Estimated by a model fitted to DFT

According to estimated HSE06, Sn on Si's site next to Ti on Si's site in β-Si3N4 (remark: shallow levels aren't counted) has a 0/-1 charge-state transition energy above the VBM of 3.57 eV. According to ML-estimated HSE06, the first-neighbour pair formed by N on the O sublattice and Zr substituting for Sn in rutile SnO2 (space group P42/mnm) (remark: shallow levels aren't counted) has a ε(+2/0) referenced to the valence band edge of 0.96 eV.